Predictions of a model fitted to DFT for real and hypothetical materials (not calculations).

With ML-r²SCAN+rVV10, we obtain for amorphous potassium silicon boron oxynitride (Si/(K+Si+B) = 0.24, B/(K+Si+B) = 0.17, N/(N+O) = 0.47) (remark: a learned potential made the glass) a density of 2.64 g/cm^3.

With ML-r²SCAN+rVV10, we obtain for amorphous B47Si32Al21 oxynitride with 22% N (remark: a learned potential made the glass) a density of 2.28 g/cm^3.

Calculations on amorphous hafnium aluminum zirconium oxynitride (Al/(Hf+Al+Zr) = 0.11, Zr/(Hf+Al+Zr) = 0.09, N/(N+O) = 0.21) with ML-r²SCAN+rVV10 (remark: a learned potential made the glass) yield a density of 8.86 g/cm^3.

Calculations on amorphous Hf89Ti11 oxynitride with 72% N with ML-r²SCAN+rVV10 (remark: a learned potential made the glass) yield a density of 9.70 g/cm^3.

Calculations on a-Y₀.₅Te₀.₅O₁.₇₅ with ML-r²SCAN+rVV10 (remark: a learned potential made the glass) yield a density of 5.32 g/cm^3.

With ML-r²SCAN+rVV10, we obtain for a-Ga₀.₁₇Sb₀.₁₇Te₀.₃₅Se₀.₃₁ (remark: a learned potential made the glass) a density of 5.30 g/cm^3.

With ML-DFT (r2SCAN), we obtain for Fe₀.₆₃Ta₀.₂₇B₀.₁ metallic glass (remark: a learned potential made the glass) a density of 11.07 g/cm^3.

Calculations on a-Al₀.₄₉Hf₀.₄₃Ba₀.₀₈O₁.₆₈ with ML-r²SCAN+rVV10 (remark: a learned potential made the glass) yield a density of 6.40 g/cm^3.

With ML-r²SCAN+rVV10, we obtain for amorphous In₀.₅₈Si₀.₂₁Ta₀.₂₁O₁.₈₁₅ (remark: a learned potential made the glass) a density of 6.29 g/cm^3.

With ML-DFT (r2SCAN), we obtain for Co₀.₅₃Fe₀.₃₃Hf₀.₁₄ metallic glass (remark: a learned potential made the glass) a density of 9.82 g/cm^3.

With ML-r²SCAN+rVV10, we obtain for amorphous Ni52Si41Ti7 oxide (remark: a learned potential made the glass) a density of 3.62 g/cm^3.

Calculations on a-In₀.₄₅Se₀.₄₉S₀.₀₆ with ML-r²SCAN+rVV10 (remark: a learned potential made the glass) yield a density of 5.63 g/cm^3.

Calculations on a-Si₀.₃Te₀.₁₇Se₀.₃₇S₀.₁₆ with ML-r²SCAN+rVV10 (remark: a learned potential made the glass) yield a density of 3.31 g/cm^3.

With ML-r²SCAN+rVV10, we obtain for a-Hf₀.₇₂Te₀.₂₈O₂ (remark: a learned potential made the glass) a density of 8.00 g/cm^3.

With ML-r²SCAN+rVV10, we obtain for a-Si₀.₆₇Ta₀.₁₉Y₀.₁₄O₂.₀₂ (remark: a learned potential made the glass) a density of 3.74 g/cm^3.

With ML-r²SCAN+rVV10, we obtain for a-Ga₀.₃₈Si₀.₃₅Sn₀.₂₇O₁.₈₁ (remark: a learned potential made the glass) a density of 4.42 g/cm^3.

Calculations on a-Na₀.₅₆Ti₀.₂₆W₀.₁₈O₁.₃₄ with ML-r²SCAN+rVV10 (remark: a learned potential made the glass) yield a density of 3.99 g/cm^3.

With ML-DFT (r2SCAN), we obtain for Ta₀.₉₄B₀.₀₆ metallic glass (remark: a learned potential made the glass) a density of 15.67 g/cm^3.

Calculations on amorphous La79W14Ti7 oxide with ML-r²SCAN+rVV10 (remark: a learned potential made the glass) yield a density of 6.29 g/cm^3.

With ML-r²SCAN+rVV10, we obtain for a-Y₀.₃₈Al₀.₃₁Nb₀.₁₇La₀.₁₄O₁.₆₇ (remark: a learned potential made the glass) a density of 4.86 g/cm^3.

Calculations on a-W₀.₆₃Ge₀.₂₂Ga₀.₁₅O₂.₅₆ with ML-r²SCAN+rVV10 (remark: a learned potential made the glass) yield a density of 4.98 g/cm^3.

Calculations on a-Nb₀.₇₃B₀.₂₇O₂.₂₃ with ML-r²SCAN+rVV10 (remark: a learned potential made the glass) yield a density of 3.73 g/cm^3.

With ML-r²SCAN+rVV10, we obtain for amorphous As9In5Te86 (remark: a learned potential made the glass) a density of 5.69 g/cm^3.

With ML-DFT (r2SCAN), we obtain for Co₀.₆₅Fe₀.₂₁Hf₀.₁₄ metallic glass (remark: a learned potential made the glass) a density of 9.97 g/cm^3.